- glassy B₂O₃-SiO₂-Lu₂O₃ (42.3 mol% B₂O₃ and 11.5 mol% Lu₂O₃, balance SiO₂): ML-r²SCAN+rVV10 (remark: a learned potential made the glass) modulus of elasticity 51.0 GPa
- melt-quenched amorphous Au₃₉W₃₅Co₂₆: ML-r²SCAN (remark: a learned potential made the glass; the modulus is about 15% above a fully relaxed glass's) modulus of elasticity 115 GPa
- amorphous Co58Fe31B7Ta4: ML-r²SCAN (remark: a learned potential made the glass; the modulus is about 15% above a fully relaxed glass's) modulus of elasticity 162 GPa
- glassy Si₀.₅Y₀.₃₈Al₀.₁₂O₀.₈₉N₀.₅₇: ML-r²SCAN+rVV10 (remark: a learned potential made the glass) modulus of elasticity 129 GPa
- glassy Si₀.₅₈H₀.₄₂ (2.046 g/cc): ML-r²SCAN+rVV10 (remark: a learned potential made the glass) modulus of elasticity 72 GPa
- glassy Se₈₅As₉P₆: ML-r²SCAN+rVV10 (remark: a learned potential made the glass) modulus of elasticity 12.5 GPa
- amorphous Si54In37Sn9 oxide: ML-r²SCAN+rVV10 (remark: a learned potential made the glass) modulus of elasticity 81 GPa
- glassy Ta₂O₅-Nb₂O₅-ZrO₂-Ga₂O₃ (29 mol% Nb₂O₅, 13.1 mol% ZrO₂ and 5.6 mol% Ga₂O₃, balance Ta₂O₅): ML-r²SCAN+rVV10 (remark: a learned potential made the glass) modulus of elasticity 82 GPa
- glassy Ga₀.₃₈Zn₀.₃₁In₀.₃₁O₁.₃₄₅: ML-r²SCAN+rVV10 (remark: a learned potential made the glass) modulus of elasticity 103 GPa
- glassy Sc₂O₃-doped SiO₂ (9.3 mol% Sc₂O₃): ML-r²SCAN+rVV10 (remark: a learned potential made the glass) modulus of elasticity 67 GPa
- glassy Si₀.₆₉Al₀.₂Zr₀.₁₁O₀.₄₇N₀.₉₅: ML-r²SCAN+rVV10 (remark: a learned potential made the glass) modulus of elasticity 189 GPa
- glassy Se₅₉Ge₃₆Al₅: ML-r²SCAN+rVV10 (remark: a learned potential made the glass) modulus of elasticity 23.6 GPa
- glassy Hf₀.₄Zr₀.₃₂Al₀.₂₁Y₀.₀₇O₀.₈₂N₀.₇: ML-r²SCAN+rVV10 (remark: a learned potential made the glass) modulus of elasticity 153 GPa
- amorphous Ag80Si9Al7Nb4 oxide: ML-r²SCAN+rVV10 (remark: a learned potential made the glass) modulus of elasticity 64 GPa
- amorphous Ti60Au17Ca13B10 oxide: ML-r²SCAN+rVV10 (remark: a learned potential made the glass) modulus of elasticity 92 GPa
- glassy Se₆₁Ge₂₂Te₁₇: ML-r²SCAN+rVV10 (remark: a learned potential made the glass) modulus of elasticity 14.6 GPa